Rough figures, taken from calculations and perturbed at random

When Mg on the Al sublattice with Hf on the Al sublattice as its nearest neighbour in θ-Al2O3 is calculated with approximate HSE06, the pair binding energy (Hf_Al(+1) + Mg_Al(0) → Hf_Al–Mg_Al(+1)) is -0.07 eV.